Estimates, from a fitted model

ML-estimated highest phonon frequency [cm⁻¹]
manganese silicide Mn2Si (space group Fm-3m, No. 225) is 403
rubidium oxide Rb3O is 219
Ir0.05Ca0.95B6 is 1307
intermetallic Ni9Ga4 is 285
KV0.98Al0.02OF4 (space group P21/c, No. 14) is 1019
cesium lithium cerium fluoride Cs2LiCeF6 is 455
Y0.92Gd0.08Cl3 is 300
cesium tantalum iron nitride CsTa0.9Fe0.1N2 is 897
SmScH4S5 is 1990
zinc copper vanadium oxide Zn2.8Cu0.2V2O8 is 935
chromium palladium phosphide CrPdP is 378
CdAs4InSeP is 358
cesium gallium iodide Cs3Ga2I9 is 199
yttrium aluminum boride YAlB4 is 995
GdGa3(PO3)4 is 1101
KSiSe is 509
copper bismuth oxide Cu3BiO4 is 601
YAsS4 is 446
BaZrSiO5 (space group P21/c) is 1015
nickel indium niobium oxide Ni2InNbO6 is 760
cesium manganese chloride Cs6MnCl8 is 194
NaSrS3 is 430
Li2Si3Rh is 499
cesium zinc vanadium fluoride Cs0.9Zn1.67V0.33F6 is 622